Machine-learning estimates, not calculations

Compound; Method; Remark; Work of separation [J/m²]
CoSi2 (110) (Fm-3m)/TiH2 (112) (I4/mmm) interface; ML-estimated r2SCAN+rVV10; -; 2.5
MoC (10-10) (P-6m2)/VIr3 (111) (Pm-3m) interface; ML-estimated r2SCAN+rVV10; -; 5.34
Mo5Ge3 (110) (I4/mcm)/Cu2SnTe3 (010) (Imm2) interface; ML-estimated r2SCAN+rVV10; -; 2.05
Co2B (101) (I4/mcm)/SrF2 (110) (Fm-3m) interface; ML-estimated r2SCAN+rVV10; this method failed a lab check: work of separation; 0.79
NdTe (100) (Fm-3m)/Nb2B3 (111) (Cmcm) interface; ML-estimated r2SCAN+rVV10; -; 1.92
VNi3 (101) (I4/mmm)/CdAs2 (100) (I4_122) interface; ML-estimated r2SCAN+rVV10; this method failed a lab check: work of separation; 3.36
Nb (111) (Im-3m)/Bi2Ir2O7 (111) (Fd-3m) interface; ML-estimated r2SCAN+rVV10; -; 4.02
YPtSb (110) (F-43m)/SrBi2Ta2O9 (100) (Cmc2_1) interface; ML-estimated r2SCAN+rVV10; -; 1.51
Mg (10-11) (P6_3/mmc)/AgScSe2 (10-10) (P-3m1) interface; ML-estimated r2SCAN+rVV10; this method failed a lab check: work of separation; 1.29
Mo (111) (Im-3m)/LaCuO3 (01-12) (R-3c) interface; ML-estimated r2SCAN+rVV10; -; 5.88
LaRu2 (111) (Fd-3m)/Mo5Si3 (101) (I4/mcm) interface; ML-estimated r2SCAN+rVV10; -; 3.38
NiGe (011) (Pnma)/TiTc (110) (Pm-3m) interface; ML-estimated r2SCAN+rVV10; -; 3.58